The room-temperature ML-estimated formation enthalpy for Ni₅Pb₃ (P6₃/mcm, No. 193) is approximately -0.02 eV/atom.

In what follows, the ML-estimated formation enthalpy per atom of K2P2H2O5 is taken as -2.21 eV/atom.

Similarly, the ML-estimated enthalpy of formation of NaH2ClO is -1.37 eV per atom.

Na₃CdP₃F₂₀'s room-temperature ML-estimated enthalpy of formation is -2.9 eV/atom.